Neural-network predictions for known or invented materials:

crystal	space group	case	method	result
MnTlFe15O18	P-1	-	ML-r2SCAN+U	hole eff. mass 15.8 m0
Sr4Ti5Cd6O20	P2_1	-	ML-r2SCAN	hole eff. mass 3.7 m0
Rb2CrFCl3	R-3c	-	ML-r2SCAN+U+rVV10	hole eff. mass 6.7 m0
SrCr(CN2)Cl2	Cm	-	ML-r2SCAN	hole eff. mass 7.5 m0
Ta2O3(TeO3)2	P21/c	-	ML-r2SCAN	hole eff. mass 4.5 m0
Sr2SO5	Pnma	-	ML-r2SCAN	hole eff. mass 3.23 m0
TlNiGaF4	P2_1/m	-	ML-r2SCAN	hole eff. mass 1.82 m0
In7AsP6	R3	-	ML-r2SCAN+rVV10	hole eff. mass 0.54 m0
HgZnBr4	R-3m	-	ML-r2SCAN+rVV10	hole eff. mass 1.99 m0
Zn4Ni2MoWSe12	P21/c	-	ML-r2SCAN	hole eff. mass 1.47 m0
Cs3Na3TeH6Se7	P-1	-	ML-r2SCAN+rVV10	hole eff. mass 4.1 m0
YAl4SiTe13	R-3	carriers: holes	ML-HSE06 with spin-orbit coupling where it matters, averaged at 300 K, over all directions	⟨mh*⟩ (HSE06) 1.51 m0
Cr3Si4O12	P21	-	ML-HSE06 with spin-orbit coupling where it matters, averaged at 300 K, over all directions	⟨mh*⟩ (HSE06) 19.8 m0
Pb3SnF7	Cm	-	ML-r2SCAN	hole eff. mass 3.4 m0
Ba10MgZn4W5O30	C2/m	-	ML-r2SCAN	hole eff. mass 2.52 m0
Rb5Li5Tc2O12	P-1	-	ML-r2SCAN	hole eff. mass 14.5 m0